formula & symmetry & theory & remark & result \\
\hline
trigonal ordered BaAl0.5In1.5Sn4 & P-3m1 & ML-r²SCAN & - & bulk modulus 38.6 GPa \\
monoclinic RaPtO3(001) surface & P2_1/c & an ML model of the study of adsorption in HSE06+D4 (starting from r²SCAN's structures) & - & adsorption energy of S by HSE06+D4 0.03 eV \\
Fm-3m Co2FeGa(100) on Fm-3m Tl2PtCl6(111) & - & ML-r²SCAN+rVV10 with HSE06 band edges & this method failed a lab check & electron barrier 0.32 eV \\
antifluorite-structured Li2O (110)/Rh (001) interface & - & ML-r²SCAN+rVV10 with HSE06 band edges & - & electron barrier 3.74 eV \\